Machine-learning estimates for known or invented materials (not simulated directly)

formula, symmetry, system, theory, energy of formation [eV]
LiAl3As2Se2, No. 115, "neutral V_Al, Al-rich", ML-DFT-r2SCAN, 4.61
Sr14Ni7O27, No. 71, "neutral V_Sr, Sr-rich", ML-DFT-r2SCAN, 8.07
Cd4Dy2Cu6MoO15, No. 65, "neutral V_O, O-rich", ML-DFT-r2SCAN, 2.63
LiTh4V6AgO24, No. 1, "neutral Vac_O, O-rich", ML-DFT-r2SCAN, 4.08
Sr2Ti5N8, No. 31, "neutral V_N, N-rich", ML-r2SCANh, 2.64
YPd4CuZn2, No. 166, "neutral V_Pd, Pd-rich", ML-DFT-r2SCAN, 1.23
TaC, No. 139, "neutral V_Ta, Ta-rich", ML-DFT-r2SCAN, 3.56
Al4Cu3AuSe4S4, No. 24, "neutral V_S, S-rich", ML-r2SCAN+rVV10, 2.75